Machine-learning estimates, not calculations

- cubic BAs [F-43m], Cu on B's site next to Zr on B's site: surrogate HSE06 binding energy of the complex (isolated defects minus complex) for (Cu_B-Zr_B)^{0} from Cu_B^{-} + Zr_B^{+} 0.57 eV
- m-hafnium(IV) oxide, Li at an interstitial site complexed with C at an interstitial site: ML-estimated HSE06 binding energy of the complex (isolated defects minus complex) for (C_i-Li_i)^{2+} from C_i^{+} + Li_i^{+} -0.01 eV
- sapphire (aluminum(III) oxide), Hf on the Al site complexed with Be on the Al site: ML-estimated HSE06 binding energy of the complex (isolated defects minus complex) for (Be_Al-Hf_Al)^{2+} from Be_Al^{+} + Hf_Al^{+} 0.04 eV
- wurtzite gallium mononitride, Se on the N site complexed with Sb on the Ga site: estimated HSE06 binding energy of the complex (isolated defects minus complex) for neutral defects -0.71 eV
- zinc-blende ZnSe [F-43m], Zn vacancy complexed with B on the Zn site: ML-HSE06 binding energy of the complex (isolated defects minus complex) for (B_Zn-V_Zn)^{0} from B_Zn^{+} + V_Zn^{-} 0.71 eV
- h-boron nitride [P6_3/mmc], F at an interstitial site complexed with S on the N site: surrogate HSE06 binding energy of the complex (isolated defects minus complex) for EF = Ev + Eg/2 1.91 eV
- indium gallium zinc oxide [P2/m], O vacancy complexed with Si on the Ga site, alloy in an ordered configuration: ML-HSE06 binding energy of the complex (isolated defects minus complex) for (Si_Ga-V_O)^{+} from Si_Ga^{+} + V_O^{0} -0.43 eV
- bixbyite In2O3 [Ia-3], La on In's site next to Ti on In's site: ML-HSE06 binding energy of the complex (isolated defects minus complex) for Fermi level at the host's own trapped hole's level 0 eV
- wurtzite aluminium nitride, Te on the N site complexed with Si on the Al site: ML-estimated HSE06 binding energy of the complex (isolated defects minus complex) for (Si_Al-Te_N)^{+} from Si_Al^{+} + Te_N^{0} 0.68 eV
- wurtzite zinc monoxide [P6_3mc], Re on the Zn site complexed with Li on the Zn site: surrogate HSE06 binding energy of the complex (isolated defects minus complex) for (Li_Zn-Re_Zn)^{+} from Li_Zn^{-} + Re_Zn^{2+} 1.04 eV
- 3C-gallium monophosphide, Sr on the Ga site complexed with Sr on the Ga site: surrogate HSE06 binding energy of the complex (isolated defects minus complex) for (Sr_Ga-Sr_Ga)^{0} from Sr_Ga^{0} + Sr_Ga^{0} 0.44 eV
- cubic cadmium(II) telluride, Fe at an interstitial site complexed with Nb on the Cd site: ML-estimated HSE06 binding energy of the complex (isolated defects minus complex) for (Nb_Cd-Fe_i)^{+} from Nb_Cd^{+} + Fe_i^{0} 0.16 eV